Values estimated by a neural network for possibly hypothetical materials (not calculations).

ML-r2SCAN with HSE06's shift predicts that Hf₀.₈Zr₀.₂O₀.₈₃₉N₀.₇₇₄ glass (remark: a learned potential made the glass; this method failed a lab check) has an estimated Tauc gap of 3.16 eV. ML-r2SCAN with HSE06's shift predicts that La₀.₆₁Al₀.₃₉O₀.₇₉₇N₀.₄₆₈ glass (remark: a learned potential made the glass; this method failed a lab check) has an estimated Tauc gap of 3.33 eV. ML-r2SCAN with HSE06's shift gives Sb₁₃P₁₄Te₇₃ glass (remark: a learned potential made the glass; this method failed a lab check) an estimated Tauc gap of 0.52 eV. ML-r2SCAN with HSE06's shift gives Zr₀.₇₆Hf₀.₂₄O₀.₉₅₉N₀.₆₉₄ glass (remark: a learned potential made the glass; this method failed a lab check) an estimated Tauc gap of 3.15 eV. ML-r2SCAN with HSE06's shift gives (MgO)₀.₅₅(ZrO₂)₀.₄₅ glass (remark: a learned potential made the glass; this method failed a lab check) an estimated Tauc gap of 5.31 eV. ML-r2SCAN with HSE06's shift predicts that Y₀.₆₉La₀.₂₆B₀.₀₅O₀.₈₃N₀.₄₄₇ glass (remark: a learned potential made the glass; this method failed a lab check) has an estimated Tauc gap of 3.10 eV. ML-r2SCAN with HSE06's shift gives (ZrO₂)₀.₄₂₄(SiO₂)₀.₄(B₂O₃)₀.₁₇₆ glass (remark: a learned potential made the glass; this method failed a lab check) an estimated Tauc gap of 5.62 eV. ML-r2SCAN with HSE06's shift gives Ta₀.₅₈Nb₀.₄₂O₁.₀₂₄N₀.₉₈₄ glass (remark: a learned potential made the glass; this method failed a lab check) an estimated Tauc gap of 3.06 eV. ML-r2SCAN with HSE06's shift gives amorphous Al21Sb7Se72 (remark: a learned potential made the glass; this method failed a lab check) an estimated Tauc gap of 1.49 eV. ML-r2SCAN with HSE06's shift gives Zr₀.₅₄Hf₀.₃₂La₀.₁₄O₁.₂₈₇N₀.₄₂₉ glass (remark: a learned potential made the glass; this method failed a lab check) an estimated Tauc gap of 3.57 eV. ML-r2SCAN with HSE06's shift gives Ga₁₆Mg₁₀Te₁₈Se₅₆ glass (remark: a learned potential made the glass; this method failed a lab check) an estimated Tauc gap of 1.13 eV. ML-r2SCAN with HSE06's shift predicts that Ge₄₄Te₂₇Se₂₉ glass (remark: a learned potential made the glass; this method failed a lab check) has an estimated Tauc gap of 0.64 eV. ML-r2SCAN with HSE06's shift gives Ge₁₇Si₁₅Te₆₄Se₄ glass (remark: a learned potential made the glass; this method failed a lab check) an estimated Tauc gap of 0.74 eV. ML-r2SCAN with HSE06's shift predicts that amorphous Cu48Si42Sr10 oxide (remark: a learned potential made the glass; this method failed a lab check) has an estimated Tauc gap of 4.16 eV. ML-r2SCAN with HSE06's shift predicts that Hf₀.₇₄Al₀.₂₆O₁.₁₁₇N₀.₅₀₂ glass (remark: a learned potential made the glass; this method failed a lab check) has an estimated Tauc gap of 3.79 eV. ML-r2SCAN with HSE06's shift predicts that (P₂O₅)₀.₇₂(Al₂O₃)₀.₂₈ glass (remark: a learned potential made the glass; this method failed a lab check) has an estimated Tauc gap of 7.48 eV. ML-r2SCAN with HSE06's shift predicts that Al₀.₄₇Ta₀.₄₆Hf₀.₀₇O₁.₃₅₄N₀.₄₂₇ glass (remark: a learned potential made the glass; this method failed a lab check) has an estimated Tauc gap of 3.83 eV. ML-r2SCAN with HSE06's shift gives Ga₈Ge₁₁Te₈₁ glass (remark: a learned potential made the glass; this method failed a lab check) an estimated Tauc gap of 0.61 eV. ML-r2SCAN with HSE06's shift predicts that In₆Ge₁₈Te₅₃S₂₃ glass (remark: a learned potential made the glass; this method failed a lab check) has an estimated Tauc gap of 0.76 eV. ML-r2SCAN with HSE06's shift gives WO₃ glass (remark: a learned potential made the glass; this method failed a lab check) an estimated Tauc gap of 3.90 eV. ML-r2SCAN with HSE06's shift predicts that (B₂O₃)₀.₃₄₂(GeO₂)₀.₆₅₈ glass (remark: a learned potential made the glass; this method failed a lab check) has an estimated Tauc gap of 5.87 eV. ML-r2SCAN with HSE06's shift predicts that amorphous Al74Hf26 oxynitride with 38% N (remark: a learned potential made the glass; this method failed a lab check) has an estimated Tauc gap of 4.17 eV. ML-r2SCAN with HSE06's shift predicts that (Bi₂O₃)₀.₇₂(Ta₂O₅)₀.₂₈ glass (remark: a learned potential made the glass; this method failed a lab check) has an estimated Tauc gap of 3.56 eV. ML-r2SCAN with HSE06's shift gives (SnO₂)₀.₅₃₁(SiO₂)₀.₃₈₅(In₂O₃)₀.₀₄₂(ZnO)₀.₀₄₂ glass (remark: a learned potential made the glass; this method failed a lab check) an estimated Tauc gap of 3.14 eV. ML-r2SCAN with HSE06's shift gives amorphous Si85La15 oxynitride with 33% N (remark: a learned potential made the glass; this method failed a lab check) an estimated Tauc gap of 5.19 eV. ML-r2SCAN with HSE06's shift predicts that Ge₃₉P₃₁Te₃₀ glass (remark: a learned potential made the glass; this method failed a lab check) has an estimated Tauc gap of 0.35 eV. ML-r2SCAN with HSE06's shift gives (Ta₂O₅)₀.₇₃₉(SiO₂)₀.₂₆₁ glass (remark: a learned potential made the glass; this method failed a lab check) an estimated Tauc gap of 4.77 eV. ML-r2SCAN with HSE06's shift predicts that amorphous La25As30Se45 (remark: a learned potential made the glass; this method failed a lab check) has an estimated Tauc gap of 1.76 eV. ML-r2SCAN with HSE06's shift predicts that amorphous La41Al22Fe20Si17 oxynitride with 50% N (remark: a learned potential made the glass; this method failed a lab check) has an estimated Tauc gap of 3.39 eV. ML-r2SCAN with HSE06's shift predicts that (HfO₂)₀.₅₉₅(SiO₂)₀.₃₇₉(Sc₂O₃)₀.₀₂₆ glass (remark: a learned potential made the glass; this method failed a lab check) has an estimated Tauc gap of 5.83 eV. ML-r2SCAN with HSE06's shift predicts that Si₁₅B₁₉P₄₇S₁₉ glass (remark: a learned potential made the glass; this method failed a lab check) has an estimated Tauc gap of 1.76 eV. ML-r2SCAN with HSE06's shift gives Ge₁₆As₃₆Te₄₈ glass (remark: a learned potential made the glass; this method failed a lab check) an estimated Tauc gap of 0.69 eV.